compound & symmetry & case & theory & dissolution energy from the elemental solute [eV] \\
\hline
3C-elemental silver & - & isolated Mg impurity & ML-DFT (r2SCAN) & -0.55 \\
face-centered cubic gold & - & isolated Al impurity & ML-DFT (r2SCAN) & -0.82 \\
cubic tungsten (W) & Pm-3n, #223 & isolated Al impurity & ML-DFT (r2SCAN) & 0.01 \\
hexagonal zinc (Zn) & P6$_3$/mmc, #194 & isolated Mo impurity & ML-DFT (r2SCAN) & 1.35 \\
hexagonal rhenium (Re) & P6$_3$/mmc, #194 & isolated Rh impurity & ML-DFT (r2SCAN) & -0.47 \\
Rh & Fm-3m & dilute Te solute & ML-DFT (r2SCAN) & 0.37 \\
Ti & P63/mmc & dilute Al solute & ML-DFT (r2SCAN) & -1.01 \\
cubic chromium metal (Cr) & Im-3m, #229 & isolated P impurity & ML-DFT (r2SCAN) & -0.10 \\
cubic manganese metal (Mn) & P4$_1$32, #213 & isolated Ge impurity & ML-DFT (r2SCAN) & -0.59 \\
hexagonal scandium (Sc) & P6$_3$/mmc, #194 & isolated Ti impurity & ML-DFT (r2SCAN) & 0.48 \\